Surrogate-model predictions

Within ML-estimated r2SCAN+rVV10, Na(100)/NbGe2(0001) is found to have a separation work of 1.03 J m⁻².
Zr9S2(001)/V3S(110) was studied in ML-estimated r2SCAN+rVV10, where its separation work equals 3.31 J m⁻².
YbIn(111)/cubic TaN(100) was studied in ML-estimated r2SCAN+rVV10, where its separation work equals 1.76 J m⁻².
Within ML-estimated r2SCAN+rVV10, V6C5(0001)/SiO2(101) [P4_12_12] (remark: this method failed a lab check: work of separation) is found to have a separation work of 2.89 J m⁻².
Within ML-estimated r2SCAN+rVV10, YSb(100)/CaCN2(01-12) (remark: this method failed a lab check: work of separation) is found to have a separation work of 0.46 J m⁻².
Pd(001)/TaN(11−20) (ε-TaN structure) was studied in ML-estimated r2SCAN+rVV10 (remark: this method has passed no lab check, and failed one on pairs that react), where its ideal work of separation (W_sep) equals 2.45 J m⁻².
GeSe(100)/YNiBi(100) was studied in ML-estimated r2SCAN+rVV10, where its separation work equals 1.14 J m⁻².
Within ML-estimated r2SCAN+rVV10, V3Ge(110)/Ba2ZnSb2(010) (remark: this method failed a lab check: work of separation) is found to have a separation work of 1.7 J m⁻².
Within ML-estimated r2SCAN+rVV10, Dy(0001)/Ca(111) is found to have a separation work of 1.48 J m⁻².
Nb3Te(110)/rhombohedral LaAlO3(11-20) was studied in ML-estimated r2SCAN+rVV10 (remark: this method failed a lab check: work of separation), where its separation work equals 2.29 J m⁻².
ZrB2(10-11)/PdSi(011) was studied in ML-estimated r2SCAN+rVV10, where its separation work equals 2.73 J m⁻².
Within ML-estimated r2SCAN+rVV10, KMnF3(111)/LaInO3(110) is found to have a separation work of 1.86 J m⁻².
SiC2N4(100)/ZnF2(100) was studied in ML-estimated r2SCAN+rVV10, where its separation work equals 1.23 J m⁻².
Within ML-estimated r2SCAN+rVV10, Ir(111)/Li2SiO3(100) (lithium metasilicate structure) (remark: this method failed a lab check: a work of adhesion's change between two substrates) is found to have an ideal work of separation (W_sep) of 0.62 J m⁻².
CrO2(110)/Ba3P4(110) was studied in ML-estimated r2SCAN+rVV10 (remark: this method failed a lab check: work of separation), where its separation work equals 1.59 J m⁻².
Within ML-estimated r2SCAN+rVV10, LaSe(100)/cubic NbN(100) is found to have a separation work of 1.24 J m⁻².